Learned estimates of DFT results:

| crystal | symmetry | system | theory | remark | result |
|---|---|---|---|---|---|
| a-Zr0.36La0.24Sc0.21Ti0.19O1.775 | - | - | ML-r2SCAN+rVV10 | a learned potential made the glass | gravimetric density 5.16 g/cm^3 |
| a-Zn0.46Sn0.39Zr0.15O1.54 | - | - | ML-r2SCAN+rVV10 | a learned potential made the glass | formation energy -2.01 eV atom⁻¹ |
| (213)-oriented zinc aluminum selenide surface | I-4, tetragonal | - | ML-r2SCAN | - | IP 6.00 eV |
| AlP0.125As0.875/Al0.4375In0.5625P on a (001) ZnSe0.8125Te0.1875 substrate | - | - | ML-HSE06+SOC | this method failed a lab check | CBM of In0.5625Al0.4375P relative to AlAs0.875P0.125 0.14 eV |
| NdMg5Ir | Cmcm | (130) surface | ML-RPBE | - | adsorption energy of atomic nitrogen at the GGA-RPBE level -0.86 eV |
| YAu contact to c-BN(110) | - | - | ML-r2SCAN with HSE06 band edges | this method failed a lab check | electron injection barrier 2.61 eV |
| Hg0.25Zn0.75S0.1875Se0.8125/In0.0625Al0.3125Ga0.625P on a (001) GaSb substrate | - | - | ML-HSE06+SOC | this method failed a lab check | VBM of Hg0.25Zn0.75S0.1875Se0.8125 relative to In0.0625Al0.3125Ga0.625P -0.36 eV |
| Fd-3m MgAl2O4(110) on P-4m2 InGaAs2(100) [zincblende (110)] | - | - | ML-r2SCAN+rVV10 with HSE06 band edges | - | VBM of MgAl2O4 relative to InGaAs2 -3.77 eV |
| a-TaWPbOxNy (Ta:W:Pb = 57:26:17, O:N = 71:29) | - | - | ML-r2SCAN+rVV10 | a learned potential made the glass | modulus of elasticity 83 GPa |
| (10-1)-oriented Rb4AsCl3 surface | P21, monoclinic | - | ML-r2SCAN+rVV10 | - | E_surf 0.21 J/m² |
| Sr2Al9BiW6 | P63/mmc, hexagonal | - | ML-r2SCAN | - | G 75 GPa |
| 2L-CdIn2S4 | - | - | ML-r2SCAN+rVV10 | this method failed a lab check | work of separation 0.435 J/m² |
| KTaO3/PbSnO3 on Ba0.5Sr0.5Zr0.75Sn0.25O3(001) | - | - | an ML model of a dielectric-dependent hybrid+SOC | this method failed a lab check | CBM of PbSnO3 relative to KTaO3 -0.12 eV |
| Ag(001) on Al-ended LiAlO2(101) (γ-LiAlO2 structure) | - | - | ML-r2SCAN+rVV10 | this method failed a lab check | work of separation 0.97 J/m² |
| (31-1)-oriented Fe2Co3NiAgTe surface | Cm, monoclinic | - | ML-r2SCAN | - | E_surf 1.06 J/m² |
| Y4C2P | Cmcm, orthorhombic | - | ML-r2SCAN | - | formation enthalpy -0.83 eV atom⁻¹ |
| (100)-oriented Pd5PbCa surface | I4/mmm, tetragonal | - | ML-RPBE | - | adsorption energy of atomic chlorine at the GGA-RPBE level -1.33 eV |
| monolayer Bi2Te3 on IrO2(110) | - | - | ML-r2SCAN+rVV10 | - | unrelaxed work of adhesion 1.39 J/m² |
| (105)-oriented yttrium oxysulfide surface | I4/mmm, tetragonal | - | ML-r2SCAN | - | IP 4.74 eV |
| bismuth selenide | P21/c, monoclinic | nitrogen dopant on a selenium site (N_{Se}), at the chemical potential limit most favorable to the defect | ML-r2SCAN+rVV10 with HSE06 band edges | further charges may be stable | formation energy ΔEf with the Fermi level at the center of the bandgap 3.00 eV |
| Sr0.5Pb0.5TiO3/YLuO3 on Ba0.5Pb0.5SnO3(001) | - | - | an ML model of a dielectric-dependent hybrid+SOC | this method failed a lab check | VBM of Sr0.5Pb0.5TiO3 relative to YLuO3 0.53 eV |
| a-HfSiAlOxNy (Hf:Si:Al = 79:17:4, O:N = 82:18) | - | - | ML-r2SCAN+rVV10 | a learned potential made the glass | modulus of elasticity 145 GPa |
| magnesium sulfide | Fm-3m, cubic | chlorine dopant on a sulfur site (Cl_{S}) | ML-r2SCAN with HSE06 band edges | further charges may be stable | transition level ε(+/0) measured from the VBM 3.78 eV |
| KCaCdAlS4 | Pc | - | ML-r2SCAN | - | r2SCAN high-frequency relative permittivity 4.06 |